1. AgTaTeO6 (space group Imma), (100) surface: ML-r²SCAN ionization energy 6.0 eV
2. WBe4O7 (space group F-43m), (100) face: ML-r²SCAN ionization energy 7.3 eV
3. Rb2Ti2O5 (space group C2/m), (40-3) surface: ML-r²SCAN ionization energy 5.2 eV
4. Sn2Na2Se5 (space group C2/c), (101) face: ML-r²SCAN+rVV10 ionization energy 5.6 eV
5. AlCu3AgSbO6 (space group P6_322), (10-10) face: ML-r²SCAN ionization energy 5.0 eV
6. HfScMgN3 (space group Imm2), (100) face: ML-r²SCAN ionization energy 4.0 eV
7. HgZnGe2P4 (space group I-4), (110) surface: ML-r²SCAN ionization energy 5.5 eV
8. AlZnLa3S7 (space group P6_3), (10-12) face: ML-r²SCAN ionization energy 5.1 eV
9. CoSc10AlTa2Nb10O48 (space group P1), (1-10) surface: ML-r²SCAN ionization energy 6.7 eV
10. LuTlN2 (space group I-42d), (101) face: ML-r²SCAN+rVV10 ionization energy 4.6 eV
11. Al2GaB3O9 (space group R3), (11-20) surface: ML-r²SCAN ionization energy 7.6 eV
12. CuCa2O3 (space group Imm2), (010) face: ML-r²SCAN ionization energy 3.8 eV